Machine-learning estimates, not calculations

When In on Si's site next to interstitial Mn in diamond cubic Si (Fd-3m) is calculated with ML-estimated HSE06, the binding energy (positive if they attract) (between neutral defects) is 1.54 eV. When Be on the Zr site next to an In_Zr substitution in Hf0.5Zr0.5O2 in hafnia's polar orthorhombic form, with Hf and Zr in alternate (001) planes is calculated with estimated HSE06 (remark: shallow levels aren't counted), the transition level above valence band (+1/0) is 0.83 eV.